Machine-learning estimates, not calculations

## Zn(0001) on ZnO(11−20) (wurtzite structure)
estimated r2SCAN+rVV10 results
remark: this method failed a lab check: a work of adhesion's change between two substrates
reversible work per unit area to separate the interface into two free surfaces: 1.02 J m-2

## P63/mmc Zr2InN(0001) on F-43m CuI(110)
estimated r2SCAN+rVV10 results
remark: this method failed a lab check: work of separation
work per unit area to separate the interface into two free surfaces: 1.89 J m-2

## Fm-3m Na2Se(110) on Pnma CaSnO3(100)
estimated r2SCAN+rVV10 results
work per unit area to separate the interface into two free surfaces: 0.72 J m-2

## Na(110) on Ti-ended Ti3AlC2(0001) (312 MAX structure)
estimated r2SCAN+rVV10 results
remark: this method has passed no lab check, and failed one on pairs that react
reversible work per unit area to separate the interface into two free surfaces: 1.31 J m-2

## B2 PrMg(100)/orthorhombic Pd2B(010) interface
estimated r2SCAN+rVV10 results
work per unit area to separate the interface into two free surfaces: 3.12 J m-2

## P63/mmc PtSb(10-11) on Im-3m Cs(110)
estimated r2SCAN+rVV10 results
work per unit area to separate the interface into two free surfaces: 1.06 J m-2

## YB2(10−11)–AgMg(110) interface
estimated r2SCAN+rVV10 results
remark: this method has passed no lab check, and failed one on pairs that react
reversible work per unit area to separate the interface into two free surfaces: 1.87 J m-2

## hexagonal Zr(10-10)/orthorhombic BaBr2(001) interface
estimated r2SCAN+rVV10 results
remark: this method failed a lab check: work of separation
work per unit area to separate the interface into two free surfaces: 0.97 J m-2

## tetragonal AlGaAs2(100) [zincblende (110)]/zinc-blende BeTe(110) interface
estimated r2SCAN+rVV10 results
work per unit area to separate the interface into two free surfaces: 1.55 J m-2

## tetragonal ThOSe(001)/tetragonal Ba2CaWO6(110) interface
estimated r2SCAN+rVV10 results
work per unit area to separate the interface into two free surfaces: 0.57 J m-2

## Pm-3m NbIr3(111) on P21/c MoO2(10-1)
estimated r2SCAN+rVV10 results
work per unit area to separate the interface into two free surfaces: 2.68 J m-2

## orthorhombic Cr3C2(001)/cubic ZrRh3(110) interface
estimated r2SCAN+rVV10 results
work per unit area to separate the interface into two free surfaces: 4.71 J m-2

## body-centered tetragonal In(001)/tetragonal CuGaTe2(110) interface
estimated r2SCAN+rVV10 results
remark: this method failed a lab check: work of separation
work per unit area to separate the interface into two free surfaces: 0.74 J m-2

## CoSi2(110)–Os(0001) interface
estimated r2SCAN+rVV10 results
remark: this method has passed no lab check, and failed one on pairs that react
reversible work per unit area to separate the interface into two free surfaces: 4.51 J m-2

## Rh(001) on LaInO3(010) (orthorhombic perovskite structure)
estimated r2SCAN+rVV10 results
remark: this method failed a lab check: a work of adhesion's change between two substrates
reversible work per unit area to separate the interface into two free surfaces: 2.41 J m-2

## B2 YAg(110)/orthorhombic BaCO3(101) interface
estimated r2SCAN+rVV10 results
remark: this method failed a lab check: work of separation
work per unit area to separate the interface into two free surfaces: 0.97 J m-2

## AuCu3-type TmIn3(110)/body-centered tetragonal In(101) interface
estimated r2SCAN+rVV10 results
work per unit area to separate the interface into two free surfaces: 1.44 J m-2

## hexagonal Pd2Si(0001)/tetragonal Bi2O2Se(112) interface
estimated r2SCAN+rVV10 results
remark: this method failed a lab check: work of separation
work per unit area to separate the interface into two free surfaces: 1.17 J m-2

## I4/mcm CuAl2(101) on Fm-3m KBr(100)
estimated r2SCAN+rVV10 results
remark: this method failed a lab check: work of separation
work per unit area to separate the interface into two free surfaces: 0.3 J m-2

## P63/mmc Nb4AlC3(0001) on P-3m1 Ta2C(01-11)
estimated r2SCAN+rVV10 results
work per unit area to separate the interface into two free surfaces: 4.85 J m-2

## R-3m Bi(0001) on F-43m AlP(100)
estimated r2SCAN+rVV10 results
remark: this method failed a lab check: work of separation
work per unit area to separate the interface into two free surfaces: 0.51 J m-2

## 4H-structured SiC(11−20)–TiN(001) interface
estimated r2SCAN+rVV10 results
remark: this method failed its lab check
reversible work per unit area to separate the interface into two free surfaces: 2.15 J m-2

## rhombohedral BaTiF6(01-12)/rhombohedral Al2O3(01-12) interface
estimated r2SCAN+rVV10 results
work per unit area to separate the interface into two free surfaces: 0.96 J m-2

## Li3PO4(010)–Bi(0001) interface
estimated r2SCAN+rVV10 results
remark: this method failed a lab check: a work of adhesion's change between two substrates
reversible work per unit area to separate the interface into two free surfaces: 0.26 J m-2

## monoclinic HfTe3(001)/tetragonal Y2BiO2(101) interface
estimated r2SCAN+rVV10 results
work per unit area to separate the interface into two free surfaces: 0.84 J m-2

## hexagonal Pt2B(10-10)/cubic YB12(111) interface
estimated r2SCAN+rVV10 results
work per unit area to separate the interface into two free surfaces: 3.73 J m-2

## Pm-3m YZn(100) on P4/mbm RbAlF4(001)
estimated r2SCAN+rVV10 results
remark: this method failed a lab check: work of separation
work per unit area to separate the interface into two free surfaces: 0.22 J m-2

## B-terminated Mo2B(001)–RuAl(110) interface
estimated r2SCAN+rVV10 results
remark: this method has passed no lab check, and failed one on pairs that react
reversible work per unit area to separate the interface into two free surfaces: 4.48 J m-2

## tetragonal MoO2(101)/cubic La(111) interface
estimated r2SCAN+rVV10 results
work per unit area to separate the interface into two free surfaces: 3.02 J m-2

## tetragonal TiAl(110)/ilmenite-type CaSnO3(0001) interface
estimated r2SCAN+rVV10 results
remark: this method failed a lab check: work of separation
work per unit area to separate the interface into two free surfaces: 0.94 J m-2

## P4/nmm PaAs2(001) on I4/mmm TiAl3(001)
estimated r2SCAN+rVV10 results
work per unit area to separate the interface into two free surfaces: 2.66 J m-2

## MAX-phase Ti2GaN(0001)/cubic TiC(100) interface
estimated r2SCAN+rVV10 results
work per unit area to separate the interface into two free surfaces: 4.29 J m-2